Estimates, from a fitted model

For each compound: ML-estimated bulk modulus K [GPa]; ML-estimated melting point [K]; ML-estimated formation enthalpy [eV per atom]; ML-estimated Young's modulus E [GPa]
Ca2CuP2O8: 74, 1494, -2.8, 85
Fe<sub>3</sub>Ga<sub>2</sub>O<sub>12</sub>Si<sub>3</sub> (Ia-3d): 170, 1647, -2.4, 208
H<sub>2</sub>O<sub>5</sub>SSr: 47, 915, -2.0, 51
In<sub>3</sub>Se<sub>7</sub>Sm<sub>2</sub>: 57, 1312, -1.3, 61
HoNb2Bi2O12N: 100, 1354, -2.2, 105
Al<sub>2</sub>CN<sub>6</sub>Zr<sub>4</sub>: 220, 2394, -1.6, 388
Ta0.26W0.74B: 340, 3087, -0.52, 542
As<sub>4</sub>CsEuNi<sub>4</sub>: 46, 1342, -0.60, 61
BiClO<sub>2</sub>Zn: 51, 1080, -1.5, 63
Br<sub>4</sub>Mn<sub>2</sub>Si: 21, 741, -1.0, 27.9
Mn<sub>0.96</sub>Mg<sub>0.04</sub>Bi<sub>2</sub>Te<sub>4</sub>: 29, 922, -0.28, 43.2
GaKTe<sub>2</sub>: 20, 1040, -0.8, 29.5
BiHf<sub>2</sub>O<sub>10</sub>Y<sub>3</sub>: 150, 2186, -3.4, 195
Gd3MnO7: 160, 2081, -3.2, 182
N<sub>2</sub>Pd (Pa-3): 140, 1077, 0.36, 207
InK<sub>3</sub>O<sub>8</sub>V<sub>2</sub>: 49, 1349, -2.4, 65
CsNd<sub>5</sub>O<sub>8</sub>: 110, 2297, -3.5, 127
PrRhAs: 110, 1774, -1.2, 95
HoCrP3: 120, 1536, -0.9, 171
Ge<sub>2</sub>NaO<sub>2</sub>: 39, 927, -1.4, 56
Li4Sn23: 44, 527, -0.14, 47.6
Nb<sub>0.742</sub>Ta<sub>0.0229</sub>B<sub>2</sub>: 260, 3021, -0.66, 514
In<sub>2</sub>STe<sub>2</sub>: 27, 1006, -0.52, 33.2
Na24Ge136: 57, 713, -0.03, 72
BiNaO<sub>6</sub>Si<sub>2</sub>: 63, 1256, -2.5, 97
Ni5Ru4: 250, 1662, 0.05, 316
B<sub>2.01</sub>SiO<sub>3.3</sub>F<sub>2.7</sub>H<sub>0.43</sub>: 22, 508, -2.8, 41.6
CeKO<sub>3</sub>: 100, 1862, -3.0, 128
Cs4Ca3H10: 19, 921, -0.47, 33.9
BaYbSn4N7: 140, 1846, -0.51, 199
Sr0.4Eu0.6Fe2P2: 72, 1581, -0.9, 143
CoLuN<sub>5</sub>: 80, 1142, -0.09, 100